Formula	Symmetry	Case	Functional	Remark	Result
BaPt4P6	C2/c	Y on P's site, in the growth that favours it most	ML-r2SCAN with HSE06 band edges	further charges may be stable	energy of defect formation with the Fermi level at the gap centre 2.97 eV
ordered Cu<sub>3</sub>Ta<sub>0.2</sub>Nb<sub>0.8</sub>S<sub>4</sub>	P-42m, tetragonal	Zr-on-Nb substitution (Zr<sub>Nb</sub>)	an ML model of the study of a defect (r2SCAN, against HSE06's band edges)	further charges may be stable	defect formation energy E<sub>f</sub> (E<sub>F</sub> at midgap, most favorable chemical potentials) 0.68 eV
mercury(II) selenide	P3<sub>2</sub>21, trigonal	H interstitial (H<sub>i</sub>)	an ML model of the study of a defect (r2SCAN, against HSE06's band edges)	further charges may be stable	defect formation energy E<sub>f</sub> (E<sub>F</sub> at midgap, most favorable chemical potentials) 1.15 eV
Mg<sub>4</sub>ZrN<sub>4</sub>	P-1, triclinic	Al-on-Zr substitution (Al<sub>Zr</sub>), in the growth that favours it most	ML-r2SCAN with HSE06 band edges	further charges may be stable	energy of defect formation with the Fermi level at the gap centre 0.74 eV
La2MgPdO6	R-3	interstitial O, in the growth that favours it most	ML-r2SCAN with HSE06 band edges	further charges may be stable	energy of defect formation with the Fermi level at the gap centre 3.05 eV
strontium monoxide	Fm-3m, cubic	Ag-on-Sr substitution (Ag<sub>Sr</sub>), in the growth that favours it most	ML-r2SCAN with HSE06 band edges	further charges may be stable	energy of defect formation with the Fermi level at the gap centre 0.73 eV
Ca3(BO3)2	R-3c	interstitial H	an ML model of the study of a defect (r2SCAN, against HSE06's band edges)	further charges may be stable	defect formation energy E<sub>f</sub> (E<sub>F</sub> at midgap, most favorable chemical potentials) 1.92 eV
Mg<sub>5</sub>CdS<sub>6</sub>	C2/m, monoclinic	P-on-S substitution (P<sub>S</sub>), in the growth that favours it most	ML-r2SCAN with HSE06 band edges	further charges may be stable	energy of defect formation with the Fermi level at the gap centre 1.31 eV
RhAlO3	C2/m	interstitial O, in the growth that favours it most	ML-r2SCAN with HSE06 band edges	further charges may be stable	energy of defect formation with the Fermi level at the gap centre 2.75 eV
Ba<sub>2</sub>ZnZrS<sub>5</sub>	Cmc2<sub>1</sub>, orthorhombic	Al-on-Zn substitution (Al<sub>Zn</sub>), in the growth that favours it most	ML-r2SCAN+rVV10 with HSE06 band edges	further charges may be stable	energy of defect formation with the Fermi level at the gap centre -0.74 eV
NiMoO4	P2/c	Ni vacancy, in the growth that favours it most	ML-r2SCAN with HSE06 band edges	further charges may be stable	energy of defect formation with the Fermi level at the gap centre 2.44 eV
magnesium gallium selenide	Fd-3m, cubic	Se interstitial (Se<sub>i</sub>), in the growth that favours it most	ML-r2SCAN with HSE06 band edges	further charges may be stable	energy of defect formation with the Fermi level at the gap centre 1.43 eV
RbIrPbH<sub>6</sub>	P3m1, trigonal	missing Pb atom (v<sub>Pb</sub>), in the growth that favours it most	ML-r2SCAN with HSE06 band edges	further charges may be stable	energy of defect formation with the Fermi level at the gap centre 1.88 eV
ordered Mg<sub>0.75</sub>Cd<sub>0.25</sub>Se	P-43m, cubic	In-on-Cd substitution (In<sub>Cd</sub>)	an ML model of the study of a defect (r2SCAN+rVV10, against HSE06's band edges)	further charges may be stable	defect formation energy E<sub>f</sub> (E<sub>F</sub> at midgap, most favorable chemical potentials) -0.28 eV
Si<sub>3</sub>As<sub>2</sub>Se<sub>3</sub>	P-1, triclinic	As-on-Si antisite defect (As<sub>Si</sub>), in the growth that favours it most	ML-r2SCAN+rVV10 with HSE06 band edges	further charges may be stable	energy of defect formation with the Fermi level at the gap centre 1.10 eV
Si3N4	P31c	V on Si's site	an ML model of the study of a defect (r2SCAN, against HSE06's band edges, with one trapped carrier's self-interaction removed)	further charges may be stable	defect formation energy E<sub>f</sub> (E<sub>F</sub> at midgap, most favorable chemical potentials) 1.79 eV
CdInPS	R3m, rhombohedral	Zn-on-In substitution (Zn<sub>In</sub>), in the growth that favours it most	ML-r2SCAN+rVV10 with HSE06 band edges	further charges may be stable	energy of defect formation with the Fermi level at the gap centre 0.81 eV
Al4SiC4	P63mc	interstitial Mg	an ML model of the study of a defect (r2SCAN, against HSE06's band edges)	further charges may be stable	defect formation energy E<sub>f</sub> (E<sub>F</sub> at midgap, most favorable chemical potentials) 2.44 eV
GaAs	F-43m	Zn on Ga's site, in the growth that favours it most	ML-r2SCAN+rVV10 with HSE06 band edges	further charges may be stable	energy of defect formation with the Fermi level at the gap centre -0.18 eV
BaZn<sub>2</sub>As<sub>2</sub>	Pnma, orthorhombic	H interstitial (H<sub>i</sub>), in the growth that favours it most	ML-r2SCAN with HSE06 band edges	further charges may be stable	energy of defect formation with the Fermi level at the gap centre 1.53 eV
zirconium(IV) oxide	P2<sub>1</sub>/c, monoclinic	N-on-O substitution (N<sub>O</sub>), in the growth that favours it most	ML-r2SCAN with HSE06 band edges	further charges may be stable	energy of defect formation with the Fermi level at the gap centre 1.57 eV
Bi2O2Te	I4/mmm	Ga on Bi's site	an ML model of the study of a defect (r2SCAN, against HSE06's band edges)	further charges may be stable	defect formation energy E<sub>f</sub> (E<sub>F</sub> at midgap, most favorable chemical potentials) 1.75 eV
silver thioaluminate	P-6m2, hexagonal	missing S atom (v<sub>S</sub>), in the growth that favours it most	ML-r2SCAN with HSE06 band edges	further charges may be stable	energy of defect formation with the Fermi level at the gap centre 1.55 eV
RbDySe<sub>2</sub>	Pbam, orthorhombic	Dy-on-Rb antisite defect (Dy<sub>Rb</sub>), in the growth that favours it most	ML-r2SCAN+rVV10 with HSE06 band edges	further charges may be stable	energy of defect formation with the Fermi level at the gap centre 0.12 eV